These calculated values have been blurred a little, so none is exact.

Using approximate HSE06 hybrid DFT, we find that the binding energy (positive if they attract) (between neutral defects) for a defect pair of a silicon-for-arsenic substitution and the lithium interstitial in GaAs is 2.0 eV.
Approximate HSE06 hybrid DFT binding energy (positive if they attract) (between neutral defects) for a defect pair of substitutional sulfur and the oxygen interstitial in Si: 0.44 eV.
In this work, the metastable transition level below conduction band (-2/-3) for interstitial H next to interstitial O in HfZrO4 (Pc, an ordered alloy) at the approximate HSE06 hybrid DFT level is about 3.08 eV.
For ZrSSe on PtSeS (remark: this method failed a lab check: barrier for holes), the hole barrier from the lower sheet into the upper at the approximate r²SCAN+rVV10 with HSE06 band edges level of theory is -0.3 eV.
The table lists the approximate HSE06 hybrid DFT binding energy (positive if they attract) (Al_Ga(0) + In_Ga(0) → Al_Ga–In_Ga(0)) for a defect pair of an aluminum-for-gallium substitution and an indium-for-gallium substitution in GaN as about 0.2 eV.
The predicted segregation energy (from the interior of GaAs) for O substituting for As at the Al0.5Ga0.5As/GaAs(001) heterointerface (1.56 x 10^14 cm^-2), using approximate r2SCAN meta-GGA, is -1.13 eV.
System: C on O's site next to Li on Ga's site in beta-Ga2O3 (C2/m) (remark: C_O–Li_Ga(-1) has rearranged away from the named sites); functional: approximate r2SCAN meta-GGA; transition level above valence band (+2/-1): 2.52 eV.
In the approximate r2SCAN meta-GGA description of P_i migration in rhombohedral AlLaO3 (net charge +5) (remark: r2SCAN's barrier changed by +0.54 eV from the smaller supercell to the larger, so it may not be converged in the cell's size), the migration barrier (in all three dimensions) is about 1.00 eV.
Next is a defect pair of a carbon-for-arsenic substitution and a vacant arsenic site in AlAs, where approximate HSE06 hybrid DFT puts the binding energy (positive if they attract) (between neutral defects) at about 2.67 eV.
With the approximate r2SCAN meta-GGA functional, the segregation energy per defect for a Σ5(310) grain boundary in Ir with B at interstitial site 1 and C at interstitial site 2 works out to -1.56 eV.
Approximate HSE06 hybrid DFT predicts the migration barrier (in all three dimensions) for H_i migration in zinc-blende BAs (singly positive) to be about 0.7 eV.
